Predictions of a model fitted to DFT for known or invented materials

ML-r2SCAN+rVV10 run on CuZn(110) on top of C(0001) (graphite structure) (remark: this method failed a lab check) finished: ideal work of separation = 0.4 J m-2
ML-r2SCAN+rVV10 run on Pd(111) on Mo2N(100) (anti-anatase structure) (remark: this method failed a lab check) finished: ideal work of separation = 3.8 J m-2